* HfSiAs (P4/nmm): ML-r²SCAN, quasi-harmonic to first order average linear CTE at 300 K (r2SCAN) 9.5 ppm/°C
* interface between largely disordered CaTi and amorphous ZrO2: ML-r2SCAN (remark: a learned potential made the glass; this method failed a lab check) effective work function (EWF) 3.52 eV
* YPtAl (Pnma): ML-r2SCAN resistivity ρ at 300 K 33.2 μΩ-cm
* Zn4Fe2O7 (P-1): ML-HSE06 E_f -1.57 eV per atom